Task: estimate the ML-r2SCAN result for NiAlB (nickel aluminum boride) in C2/c.
Answer: formation energy -0.30 eV per atom

Q: What does an ML model of a dielectric-dependent hybrid + spin-orbit coupling give for the Pb₀.₅Sr₀.₅TiO₃–PbTiO₃ heterointerface, strained to Ba₀.₅Pb₀.₅Zr₀.₅Ge₀.₅O₃ (001) (remark: this method failed a lab check)?
A: The hole barrier from the first layer into the second is -0.13 eV.

Task: estimate the ML-r2SCAN+rVV10 with HSE06 band edges result for CuZn (110) on an Al₂SiO₅ (101) substrate.
Answer: electron barrier 2.83 eV

Task: estimate the ML-r2SCAN+rVV10 with HSE06 band edges result for the hexagonal Ta₂GaC (0001)/hexagonal GaS (0001) contact (remark: this method failed a lab check).
Answer: electron barrier 1.30 eV

Task: estimate the ML-r2SCAN result for the (001) surface of KPbSmO4 in P4122.
Answer: surface energy 0.72 J/m²

Task: estimate the ML-r2SCANh result for Mg₃CdZn₄Si₆As₁₂S₂ in R3.
Answer: estimated band gap 2.22 eV

Task: estimate the ML-r2SCAN+U result for HfV6PdO18 in P42nm (at 300 K).
Answer: isotopically pure lattice thermal conductivity 1.44 W/(m K)

Task: estimate the ML-r2SCAN result for amorphous Bi68Ti17Mo15 oxide (remark: a learned potential made the glass).
Answer: static dielectric constant 27.2

Task: estimate the ML-r2SCAN with HSE06 band edges result for As_Ga in Ga₅As₃S₃ in Pmm2 (in the growth environment that most promotes this defect) (remark: further charges may be stable).
Answer: formation energy with Fermi level in mid gap 1.59 eV

Task: estimate the ML-r2SCAN result for Ca3CrIn3Si2 in P-62m.
Answer: plasma frequency 2.59 eV

Task: estimate the ML-r2SCAN+U result for Ho₄Cr₃Co₂Ni₂O₁₈ in P2₁/c.
Answer: mean electron effective mass 5.8 electron masses

Q: What does ML-HSEsol give for Mg2Zn2TeSe3 in C2?
A: The static dielectric constant is 7.9.

Task: estimate the ML-r2SCAN and r2SCAN+rVV10 result for CsAgIn2Te4 in P3121.
Answer: static dielectric constant 11.3

Task: estimate the ML-r2SCAN result for Ti₂Mn₂AlSnSb₃ in P2/c.
Answer: estimated band gap 0.00 eV

Q: What does ML-r2SCAN give for Sr₃Cu₃(PO₄)₄ in P2₁/c?
A: The shear modulus is 40.3 GPa.

Task: estimate the ML model of a dielectric-dependent hybrid + spin-orbit coupling result for LaScO3/Sr0.5Ca0.5Sn0.25Ti0.75O3 on NaTaO3(001) (remark: this method failed a lab check).
Answer: electron barrier from the first layer into the second -2.47 eV

Q: What does ML-HSE06 + spin-orbit coupling give for the GaAs–AlSb₀.₉₃₇₅As₀.₀₆₂₅ heterointerface, strained to GaSb (001) (remark: this method failed a lab check)?
A: The hole barrier from the first layer into the second is 0.20 eV.

Q: What does ML-r2SCAN give for a Cr₂TeO₆(110) slab in P4₂/mnm (from the bulk band edges)?
A: The ionization potential is 7.26 eV.

Q: What does ML-r2SCAN give for Mg₃WO₆ (magnesium tungsten oxide) in Pa3̄ (evaluated at temperature T = 300 K)?
A: The isotopically pure lattice thermal conductivity is 4.1 W/(m K).

Task: estimate the ML-r2SCAN with hybrid band edges result for amorphous InPrO3 on GaN (remark: a learned potential made the glass; this method failed a lab check; 4f levels left out).
Answer: electron barrier -0.33 eV

Q: What does ML-r2SCAN give for the (312) surface of Zn2SnO4 in I-4 (from the bulk band edges)?
A: The ionization potential is 7.20 eV.

Q: What does ML-r2SCAN+U give for Ca11CdO12 in P4/mmm?
A: The electronic permittivity is 3.59.

Q: What does ML-HSE06 give for As₂H₉N₄O₅P in P1̄?
A: The estimated band gap is 5.80 eV.

Q: What does ML-r2SCAN give for MgB₄Pt₄ in P3̄m1?
A: The bulk modulus is 190 GPa.